Neural-network predictions for possibly hypothetical materials:

Bi(0001) on Li3PO4(110) (lithiophosphate structure) by ML-r²SCAN+rVV10 (remark: this method failed a lab check) -> adhesion energy W_ad (capped at twice the metal's surface energy) 0.233 J/m²
orthorhombic RbF (rubidium fluoride) (Cmcm) by ML-r²SCAN+rVV10 -> hole density-of-states effective mass 10.3 m₀
cubic Li3Sb (lithium antimonide) (Pm-3n) by ML-HSE06 -> ρ_calc 3.26 g cm⁻³
cubic FeCo(110) deposited on monoclinic HfSe3(001) by ML-r²SCAN+rVV10 with HSE06 band edges (remark: this method failed a lab check) -> p-type barrier height 0.77 eV